Estimated by a model fitted to DFT

With surrogate r²SCAN+rVV10, we obtain for Fm-3m PtSn2(110) on P63/mmc Ti2GaC(0001) a work of separation of 3.49 J/m².

Calculations on BaO (100) grown on ε-GaSe (0001) with surrogate r²SCAN+rVV10 yield a work of separation of 0.31 J/m².